These calculated values have been blurred a little, so none is exact

GaP [F-43m], +2 state of Mn on interstitial sites, zinc-blende, unpaired electrons: 5; approximate HSE06; activation energy for migration (in all three dimensions) 0.71 eV
Hf0.5Zr0.5O2 in hafnia's polar orthorhombic form, with Hf and Zr in alternate (001) planes, P_int, q = +5; approximate r2SCAN (remark: r2SCAN's barrier changed by -0.33 eV from the smaller supercell to the larger, so it may not be converged in the cell's size); activation energy for migration (along [1 0 0]) 1.25 eV
β-Ga2O3, Ti_Ga + V_Ga complex in charge state -2; approximate r2SCAN; long-range migration barrier (along [0 1 0]) 2.6 eV
GeO2, S_i with charge 0, rutile; approximate r2SCAN; long-range migration barrier (along [0 0 1]) 1.2 eV
rhombohedral LiTaO3, S_O–V_O complex with charge +2; approximate HSE06 (remark: The lowest form's or the saddle's largest moves, in the smaller cell and then in HSE06, add up to over 0.8 Å, so HSE06's value is less sure); energy barrier for diffusion (excluding formation) (within the (0 0 1) plane) 1.55 eV
fluorite CaF2, interstitially diffusing Zr in the +2 charge state, unpaired electrons: 2; approximate r2SCAN (remark: r2SCAN's barrier changed by -0.58 eV from the smaller supercell to the larger, so it may not be converged in the cell's size; The lowest form's or the saddle's largest moves, in the smaller cell and then in HSE06, add up to over 0.8 Å, so HSE06's value is less sure); long-range migration barrier (in all three dimensions) 3 eV
BeO [P63mc], Be-site Ni with an adjacent Be vacancy with charge -2, wurtzite, unpaired electrons: 2; approximate HSE06; hopping barrier for long-range diffusion (within the (0 0 1) plane) 1.57 eV
AlAs, mobile interstitial Cr, q = +1, zinc-blende, unpaired electrons: 5; approximate r2SCAN; migration barrier (in all three dimensions) 0.69 eV
SnO [P4/nmm], K migration by the interstitial mechanism, tetragonal, charge +1; approximate HSE06; migration energy (within the (0 0 1) plane) 0.71 eV
Ge, Pt interstitial in charge state 0, diamond-cubic; approximate HSE06; energy barrier for diffusion (excluding formation) (in all three dimensions) 0.73 eV
SiC, +2 state of interstitial Mg, 4H; approximate r2SCAN; diffusion barrier (within the (0 0 1) plane) 3.15 eV
wurtzite ZnO, Mg_int [+2]; approximate r2SCAN; migration barrier (within the (0 0 1) plane) 1.13 eV
C54 TiSi2, Zn_Ti–V_Ti pair; approximate r2SCAN; kinetic barrier to long-range diffusion (along [1 0 -1]) 4.23 eV
WS2, Hf interstitial with charge 0, bulk 2H; approximate HSE06 (remark: In r2SCAN a form with the displaced host atom further from the guest, or the host further rearranged, lies up to 0.2 eV below the lowest compact form; If the spin changes on the way, to 2 unpaired electrons, the barrier in r2SCAN could be as low as 0.64 eV; If the spin changes on the way, to 2 unpaired electrons, the barrier in HSE06 could be as low as 0.69 eV); rate-limiting migration barrier (within the (0 0 1) plane) 0.82 eV
ZnSe [F-43m], C atom at an interstitial site in charge state 0, zinc-blende, unpaired electrons: 2; approximate r2SCAN (remark: If the spin changes on the way, to 0 unpaired electrons, the barrier in r2SCAN could be as low as 0.99 eV; If the spin changes on the way, to 0 unpaired electrons, the barrier in HSE06 could be as low as 0.88 eV; In r2SCAN, in the smaller cell, this record's own spin lies at only 0.86 eV at the highest saddle of the path with 0 unpaired electrons); migration barrier (in all three dimensions) 1.34 eV
Al2O3 [C2/m], Br migration by the interstitial mechanism, θ-phase, charge -1; approximate r2SCAN (remark: In r2SCAN a form with the displaced host atom further from the guest, or the host further rearranged, lies up to 0.5 eV below the lowest compact form); migration enthalpy (along [0 1 0]) 1.78 eV